Surrogate-model predictions

{"compound": "zinc-blende CdTe", "system": "complex of silicon replacing a cadmium atom and strontium replacing a cadmium atom", "method": "ML-predicted HSE06", "complex binding energy, Si_Cd(+2) + Sr_Cd(0) → Si_Cd–Sr_Cd(+2) [eV]": 0.19}
{"compound": "4H-SiC", "space_group": "P63mc", "system": "nearest-neighbour pair of B at a site normally held by Si and Na at an interstitial site", "method": "ML-predicted HSE06", "binding energy for all-neutral constituents [eV]": 3.77}
{"compound": "monoclinic HfO2", "system": "nearest-neighbor pair of a Fe atom at an interstitial site and Mg on the Hf site", "method": "estimated HSE06", "energy gain upon Mg_Hf(-2) + Fe_i(0) → Mg_Hf–Fe_i(-2) [eV]": 0.58}
{"compound": "monoclinic ZrO2", "system": "nearest-neighbor pair of a vacant Zr site and substitutional Ga on the Zr sublattice", "method": "surrogate HSE06", "Fermi-level-dependent binding energy at the conduction band's bottom [eV]": -0.16}
{"compound": "Hf0.5Zr0.5O2 in hafnia's polar orthorhombic form, with Hf and Zr in alternate (001) planes", "system": "calcium on the zirconium site paired with a Si_Hf substitution", "method": "ML-HSE06", "binding energy (positive if they attract) (Fermi level at mid-gap) [eV]": 0.58}
{"compound": "2H-WSe2", "system": "Se interstitial and one H atom in an interstitial position on neighbouring sites", "method": "surrogate HSE06", "complex binding energy with E_F at the conduction band's bottom [eV]": 0.28}
{"compound": "α-Al2O3", "space_group": "R-3c", "system": "first-neighbour pair formed by Fe at a site normally held by Al and a single N atom replacing O", "method": "ML-estimated HSE06", "binding energy (positive if they attract) (Fe_Al(+1) + N_O(+3) → Fe_Al–N_O(+4)) [eV]": -0.02}
{"compound": "silicon", "system": "Te_Si-Co_i complex", "method": "ML-predicted HSE06", "binding energy (positive if they attract) (Te_Si(0) + Co_i(0) → Te_Si–Co_i(0)) [eV]": 0.45}
{"compound": "wurtzite AlN", "space_group": "P63mc", "system": "complex of O on the N site and an extra, interstitial Ni atom", "method": "ML-predicted HSE06", "neutral-state association energy [eV]": 1.05}
{"compound": "zinc-blende InP", "space_group": "F-43m", "system": "As replacing an In atom paired with N in place of one P atom", "method": "surrogate HSE06", "binding energy at E_F = the valence band's top [eV]": -0.08}
{"compound": "h-BN", "space_group": "P63/mmc", "system": "complex of a Se atom occupying a N site and a Co_i interstitial", "method": "surrogate HSE06", "complex binding energy, Se_N(0) + Co_i(-1) → Se_N–Co_i(-1) [eV]": 1.48}
{"compound": "bixbyite Y2O3", "system": "La_Y-Na_i complex", "method": "surrogate HSE06", "binding energy, neutral complex from neutral partners [eV]": 0.19}
{"compound": "bixbyite In2O3", "system": "Cl substituting for O next to interstitial C", "method": "surrogate HSE06", "neutral-state association energy [eV]": -0.04}
{"compound": "zinc-blende GaP", "system": "missing Ga atom beside Li on the Ga site", "method": "ML-predicted HSE06", "association energy for Li_Ga(-1) + v_Ga(0) → Li_Ga–v_Ga(-1) [eV]": 0.98}
{"compound": "diamond", "system": "Bi substituting for C with F occupying one C site as its nearest neighbour", "method": "estimated HSE06", "fixed-charge binding energy for Bi_C(0) + F_C(-1) → Bi_C–F_C(-1) [eV]": 6.54}
{"compound": "zinc-blende SiGe", "system": "interstitial K next to interstitial Li, an ordered alloy", "method": "ML-predicted HSE06", "binding energy of the 0 complex [eV]": 0.1}